{"compound": "Bi8Sn7TcTe20", "space_group": "#1", "method": "ML-DFT-HSE06", "predicted band gap Eg [eV]": 0.52}
{"compound": "OsNbO4", "space_group": "#30", "method": "ML-DFT-HSE06", "predicted band gap Eg [eV]": 0.87}
{"compound": "NaAcCr2O8", "space_group": "#119", "method": "ML-GW (G0W0 from r²SCAN)", "predicted band gap Eg [eV]": 4.76}
{"compound": "Y2Te3", "space_group": "#166", "method": "ML-HSE06+D3", "predicted band gap Eg [eV]": 1.58}
{"compound": "YbCoF6", "space_group": "#148", "method": "ML-DFT-HSE06", "predicted band gap Eg [eV]": 4.83}
{"compound": "CaLaZnVO6", "space_group": "#1", "method": "ML-DFT-HSE06", "predicted band gap Eg [eV]": 3.63}
{"compound": "NaLi3Mo6Se6S2", "space_group": "R3", "method": "ML-DD-r²SCANH with spin-orbit coupling", "predicted band gap Eg [eV]": 1.89}
{"compound": "ZrTi3Zn2C2N4", "space_group": "#107", "method": "ML-DFT-HSE06", "predicted band gap Eg [eV]": 0.00}